Q: What does ML-r2SCAN meta-GGA give for Cs2Ga2TeSe3 (P1) (temperature: 300)?
A: The average lattice thermal conductivity κL at room temperature without isotope scattering (Boltzmann transport equation, r2SCAN) is 0.42 W m⁻¹ K⁻¹.

Q: What does ML-r²SCAN+U give for Ga2AlRhO6 (R3) (absolute temperature 300 K)?
A: The lattice thermal conductivity without isotope scattering is 14.9 W m⁻¹ K⁻¹.

Q: What does ML-r2SCAN meta-GGA give for lithium strontium vanadate (LiSrVO4) (P21) (absolute temperature 300 K)?
A: The lattice thermal conductivity without isotope scattering is 2.16 W m⁻¹ K⁻¹.

Q: What does ML-r2SCAN meta-GGA give for RbGa7Si7SeS12 (P2) (temperature: 300)?
A: The average lattice thermal conductivity κL at room temperature without isotope scattering (Boltzmann transport equation, r2SCAN) is 3.15 W m⁻¹ K⁻¹.

Task: estimate the ML-r2SCAN meta-GGA result for Mg2SnGeP4 (I-4) (absolute temperature 300 K).
Answer: lattice thermal conductivity without isotope scattering 19.8 W m⁻¹ K⁻¹

Q: What does ML-r²SCAN+rVV10 give for Ca3AlO4F (I4/mcm) (temperature: 300)?
A: The average lattice thermal conductivity κL at room temperature without isotope scattering (Boltzmann transport equation, r2SCAN) is 2.57 W m⁻¹ K⁻¹.

Task: estimate the ML-r2SCAN meta-GGA result for SrCuTiS3 (R-3) (at 300 K).
Answer: lattice thermal conductivity without isotope scattering 2.14 W m⁻¹ K⁻¹

Q: What does ML-r2SCAN meta-GGA give for YAuTe2 (P-421m) (temperature: 300)?
A: The average lattice thermal conductivity κL at room temperature without isotope scattering (Boltzmann transport equation, r2SCAN) is 0.63 W m⁻¹ K⁻¹.

Q: What does ML-r²SCAN+U give for BaNiHfO4 (Imma) (at 300 K)?
A: The lattice thermal conductivity without isotope scattering is 3.00 W m⁻¹ K⁻¹.

Q: What does ML-r2SCAN meta-GGA give for AgPSe2 (R-3) (at 300 K)?
A: The lattice thermal conductivity without isotope scattering is 0.48 W m⁻¹ K⁻¹.

Q: What does ML-r²SCAN+U give for KFeNi3C4O13 (P21/c) (absolute temperature 300 K)?
A: The lattice thermal conductivity without isotope scattering is 4.2 W m⁻¹ K⁻¹.

Q: What does ML-r2SCAN meta-GGA give for LiLuHg6S8 (R3m)?
A: The average lattice thermal conductivity κL at room temperature without isotope scattering (Boltzmann transport equation, r2SCAN) is 0.57 W m⁻¹ K⁻¹.